Q: What does ML-r²SCAN on a learned potential's paths give for Pb migration by the interstitial mechanism in YNiPb in P63mc (path: the easiest)?
A: The migration energy is 0.4 eV.

Task: estimate the ML-r²SCAN+rVV10 on a learned potential's paths result for Be migration by the interstitial mechanism in Be31ZnHg7Te28S11 in R3m (charge: 2, path: the easiest).
Answer: migration energy 0.8 eV

Task: estimate the ML-HSE06 on a learned potential's paths result for migration of the Sn vacancy in orthorhombic Zn4SnO5 in Iba2 (ion charge: 3, path: the easiest).
Answer: migration energy 1.2 eV

Task: estimate the ML-HSE06 on a learned potential's paths result for migration of the O vacancy in trigonal LaCuO2 in P3m1 (ion charge: -2, path: the easiest).
Answer: migration energy 0.9 eV

Task: estimate the ML-r²SCAN+rVV10 on a learned potential's paths result for interstitial Ge diffusion in triclinic NiGe3As4S14 in P1 (ion charge: 1, path: the easiest).
Answer: migration energy 0.8 eV

Task: estimate the ML-r²SCAN on a learned potential's paths result for interstitial S diffusion in hexagonal Pb2TaS2 in P63/mmc (path: the easiest).
Answer: migration energy 0.6 eV

Task: estimate the ML-r²SCAN on a learned potential's paths result for Ta migration by the vacancy mechanism in Ba3Hf4Ta4O21 in Cmcm (charge: 2, path: the easiest).
Answer: migration energy 3.0 eV

Q: What does ML-r²SCAN on a learned potential's paths give for Zn migration by the interstitial mechanism in Ni2IrZn4 in I4/mmm (path: the easiest)?
A: The migration energy is 0.6 eV.

Task: estimate the ML-r²SCAN on a learned potential's paths result for interstitial Au diffusion in trigonal Au6NiIr in P-31c (path: the easiest).
Answer: migration energy 0.3 eV

Task: estimate the ML-r²SCAN on a learned potential's paths result for interstitial Ag diffusion in silver (path: the easiest).
Answer: migration energy 0.0 eV

Task: estimate the ML-HSE06 on a learned potential's paths result for migration of the Au vacancy in monoclinic LaAu2O4 in C2/c (ion charge: 3, path: the easiest).
Answer: migration energy 1.7 eV

Q: What does ML-r²SCAN on a learned potential's paths give for migration of the O vacancy in tetragonal CaSr3Ti4O12 in P4/mmm (ion charge: -2, path: the easiest)?
A: The migration energy is 0.6 eV.

Task: estimate the ML-r²SCAN+rVV10 on a learned potential's paths result for interstitial S diffusion in orthorhombic SrB4S7 in Pmn21 (path: the easiest).
Answer: migration energy 0.4 eV

Q: What does ML-r²SCAN+U on a learned potential's paths give for Sr migration by the vacancy mechanism in Sr4Cr3O10 in I4/mmm (charge: 2, path: the easiest)?
A: The migration energy is 2.3 eV.

Task: estimate the ML-HSE06 on a learned potential's paths result for migration of the O vacancy in monoclinic SnPO4 in C2 (ion charge: -2, path: the easiest).
Answer: migration energy 0.6 eV

Task: estimate the ML-r²SCAN+U on a learned potential's paths result for migration of the Ba vacancy in orthorhombic BaZn2Fe(PO4)3 in Imma (ion charge: 2, path: the easiest).
Answer: migration energy 1.8 eV